According to ML-r2SCAN+rVV10, single-layer PtS2/NiSi2 (111) has an unrelaxed work of separation W_sep of 0.73 J m-2.